compound  space group  method  result
Zn2Ru2Al  P63/mmc  ML-DFT (r2SCAN)  ħω_p 4.37 eV
Y2MnCu3Ga4  #115  ML-DFT (r2SCAN)  ħω_p 4.04 eV
Y3GeN  #194  ML-DFT (r2SCAN)  ħω_p 2.82 eV
BaLa3B3AsPd12  #25  ML-DFT (r2SCAN)  ħω_p 2.74 eV
Ti2NiRh2  #36  ML-DFT (r2SCAN)  ħω_p 2.45 eV
Sc3IrC4  #71  ML-DFT (r2SCAN)  ħω_p 3.21 eV
La4SiTe3  #65  ML-DFT (r2SCAN)  ħω_p 3.07 eV
Mg2Ti9N10  #164  ML-DFT (r2SCAN)  Drude plasma frequency calculated with r2SCAN 3.72 eV
Zr6MnIn2  #189  ML-DFT (r2SCAN)  ħω_p 2.52 eV
Nb2RuPt  I4/mmm  ML-DFT (r2SCAN)  ħω_p 7.02 eV
Ta2TeSe2S4  #12  ML-r2SCAN+rVV10  ħω_p 1.93 eV
ScMn3Si  #12  ML-DFT (r2SCAN)  ħω_p 1.63 eV
LaCaAg2  P4/mmm  ML-DFT (r2SCAN)  ħω_p 4.68 eV
Sr3Sc4Cu18Si8  #44  ML-DFT (r2SCAN)  ħω_p 2.81 eV
Sc2CuNi8Ge5  #115  ML-DFT (r2SCAN)  ħω_p 3.76 eV
Ti5TaSn2  #115  ML-DFT (r2SCAN)  ħω_p 2.55 eV
Zr3Sc3AgPd4  Cmmm  ML-DFT (r2SCAN)  ħω_p 3.85 eV
Sn2NiPtZn  #11  ML-DFT (r2SCAN)  ħω_p 5.13 eV
Al5CeTi2  #55  ML-DFT (r2SCAN)  ħω_p 2.60 eV
Ni4SnPdS8  R3m  ML-DFT (r2SCAN)  Drude plasma frequency calculated with r2SCAN 2.19 eV
Ca2Mg4Sc2Nb8InCo2  #38  ML-DFT (r2SCAN)  ħω_p 2.26 eV
Te2FeAsC  P4/mmm  ML-DFT (r2SCAN)  ħω_p 3.49 eV
La8Cu2Sb  #12  ML-DFT (r2SCAN)  ħω_p 2.13 eV
CaNb3O8  #8  ML-DFT (r2SCAN)  ħω_p 1.28 eV